For MnP$_{12}$Rh$_{4}$: ML-estimated high-frequency permittivity ≈ 19.9
Nominal ML-estimated electronic permittivity of MgO$_{0.05}$S$_{0.95}$: 4.47